Predictions of a model fitted to DFT

| crystal | space group | method | remark | result |
|---|---|---|---|---|
| CuAl (11-2) [C2/m] deposited on WSi₂ (110) [I4/mmm] | - | ML-r²SCAN+rVV10 | this method failed a lab check | work of separation per unit area 3.12 J m-2 |
| ClTi₄N₅ | I4/m | ML-r²SCAN, quasi-harmonic to first order | - | αV/3 at room temperature (r2SCAN) 11.7 ×10⁻⁶ K⁻¹ |